Mg₂MnSiTe₃Se in Cm, point defect V_Mn; ML-HSE06 (remark: further charges may be stable); acceptor ionization energy (0/-) 0.72 eV
CuAl₃As₂Se₂ in P4̄m2, point defect F_Se; ML-r2SCAN+rVV10 with HSE06 band edges (remark: further charges may be stable); acceptor ionization energy (0/-) 1.10 eV
H in Fd3̄m, point defect Hᵢ; ML-r2SCAN (remark: further charges may be stable); acceptor ionization energy (0/-) 3.26 eV
Rb₂NaAgAs₅ in Pna2₁, point defect V_Na; ML-DD-RSH-CAM (remark: further charges may be stable); acceptor ionization energy (0/-) 0.19 eV